ML estimates for materials that may not exist

an ML model of a learned potential run on amorphous silicon-arsenic-selenium (6 at.% Si, 27 at.% As and 67 at.% Se) finished: density = 4.01 g/cm³
an ML model of a learned potential run on amorphous silicon-antimony-selenium-sulfur (15 at.% Si, 22 at.% Sb, 47 at.% Se and 16 at.% S) finished: density = 3.90 g/cm³
an ML model of a learned potential run on amorphous Al80Sc20 oxide finished: density = 3.13 g/cm³
an ML model of a learned potential run on amorphous Si32.8Sc4.5O43.9N18.8 finished: density = 2.65 g/cm³